Machine-learning estimates, not calculations

Within ML-predicted r2SCAN+rVV10, Zr(0001) on Ti-ended PbTiO3(100) (tetragonal perovskite structure) (remark: this method failed a lab check: a work of adhesion's change between two substrates) is found to have an interfacial cleavage energy of 3.23 J m⁻².
Within ML-predicted r2SCAN+rVV10, P63/mmc Mg(0001) on P63/mmc Ho(10-11) is found to have a work of separation (WoS) of 1.74 J m⁻².
Within ML-predicted r2SCAN+rVV10, P4$_2$/mnm RuO$_2$(101)/Fd$\bar{3}$m TiW(100) [bcc (100)] is found to have a work of separation (WoS) of 5.22 J m⁻².
Within ML-predicted r2SCAN+rVV10, P6/mmm ScB$_2$(10$\bar{1}$1)/Ibam Ba$_2$ZnAs$_2$(010) (remark: this method failed a lab check: work of separation) is found to have a work of separation (WoS) of 0.87 J m⁻².